The following values are all machine-learning estimates of the named functional's results, rather than calculations or measurements. Some random noise has been added.

With the surrogate HSE06 hybrid DFT functional, the binding energy E_b for neutral pair from neutral constituents (positive = bound) for the hafnium-boron pair (Hfᵢ–Bᵢ) in zincblende Si₀.₅Ge₀.₅ (chemically ordered alloy) works out to 2.0 eV.
System: a complex of one vacancy and three In on adjoining lattice sites in diamond-cubic Ge after capturing the Ru interstitial; functional: surrogate HSE06 hybrid DFT; interstitial binding energy (relative to the existing neutral cluster and a distant neutral interstitial, positive if bound): 1.6 eV.
Property: association energy (positive means attraction) for neutral defects; system: vanadium at a substitutional site neighboring interstitial Ru in Si; surrogate HSE06 hybrid DFT value: 1.71 eV.
The neutral-interstitial binding energy for the complex formed when the Cr_i defect joins the Al2V complex in diamond-cubic Ge, according to surrogate HSE06 hybrid DFT, is 2.9 eV.
Checked the surrogate HSE06 hybrid DFT binding energy E_b (positive means attraction) for neutral defects for Bi on Ge's site next to Co on Ge's site in diamond-cubic Ge (Fd-3m) and got about 1.6 eV.
Within the surrogate HSE06 hybrid DFT approximation, the E_bind (neutral defects, positive = bound) for Ni on Si's site next to interstitial Pd in zinc-blende SiGe (F-43m, an ordered alloy) takes the value about 1.9 eV.
For a defect pair of a vanadium substitutional and a Li substitutional in diamond-cubic germanium (No. 227), the binding energy of the complex for neutral defects (positive means attraction) at the surrogate HSE06 hybrid DFT level of theory is 1.8 eV.
This section concerns an interstitial Sc atom neighboring a Hf substitutional on Si in zinc blende SiGe (ordered mixed crystal), whose binding energy for neutral pair from neutral constituents (positive = bound) in surrogate HSE06 hybrid DFT is about 1.8 eV.
Surrogate HSE06 hybrid DFT full dissociation energy (cost of separating the cluster into a vacancy and individual dopants, all neutral) for a complex of one vacancy and one S and two As on adjoining lattice sites in Ge (germanium): 5.4 eV.
Going by surrogate HSE06 hybrid DFT, the full dissociation energy (cost of separating the cluster into a vacancy and individual dopants, all neutral) for a vacancy whose nearest neighbours include one Ga and three Sb in diamond cubic elemental silicon should be about 6.03 eV.
The pairing energy (isolated defects minus complex) for neutral defects obtained with surrogate HSE06 hybrid DFT for Re on Ge's site next to interstitial vanadium in zinc-blende SiGe (F-43m, an ordered alloy) is 2.24 eV.
For the E_b (neutral pair from neutral constituents, > 0 is attractive) of platinum in an interstitial position next to substitutional platinum in Si (silicon), surrogate HSE06 hybrid DFT yields about 1.5 eV.
